Estimates from a network trained on simulations (not simulated directly)

With ML-DFT-r2SCAN, we obtain for Ca2 Cu1 Sn3 in Fmmm a longitudinal elastic wave velocity (vl) of 4.0 km s⁻¹.

With ML-DFT-r2SCAN, we obtain for LaAgSn3 in P-31c a longitudinal elastic wave velocity (vl) of 3.5 km s⁻¹.

Calculations on Mn1 Se4 Zn3 in Pmn2₁ with ML-DFT-r2SCAN yield a longitudinal elastic wave velocity (vl) of 4.3 km s⁻¹.

Calculations on Ga1 Rh1 Sc2 in P4/mmm with ML-DFT-r2SCAN yield a longitudinal elastic wave velocity (vl) of 5.2 km s⁻¹.

Calculations on Mn1 Pd2 Sm6 in P6̄2m with ML-r²SCAN+rVV10 yield a longitudinal elastic wave velocity (vl) of 3.1 km s⁻¹.

Calculations on Ca2MoN3 in C2/c with ML-DFT-r2SCAN yield a longitudinal elastic wave velocity (vl) of 6.3 km s⁻¹.

With ML-DFT-r2SCAN, we obtain for Co1 Mg1 Pd1 Zr2 in P2₁/m a longitudinal elastic wave velocity (vl) of 4.7 km s⁻¹.

Calculations on Au2 Ga6 Pd18 Sn3 Y10 in Cm with ML-DFT-r2SCAN yield a longitudinal elastic wave velocity (vl) of 4.3 km s⁻¹.